ML estimates for possibly hypothetical materials (not simulated directly):

Formula & Method & Remark & n-type barrier height [eV] \\
\hline
1L-phosphorene on a Cd (0001) electrode & ML-r2SCAN+rVV10 with HSE06 band edges & this method failed a lab check & 0.28 \\
1L-SnS2 on a Cr (100) electrode & ML-r2SCAN+rVV10 with HSE06 band edges & this method failed a lab check & 0.75 \\
1L-HfSe2 on a TaS2 electrode & ML-r2SCAN+rVV10 with HSE06 band edges & this method failed a lab check & 1.14 \\
1L-PtSe2 on a ZrTe2 electrode & ML-r2SCAN+rVV10 with HSE06 band edges & this method failed a lab check & 0.90 \\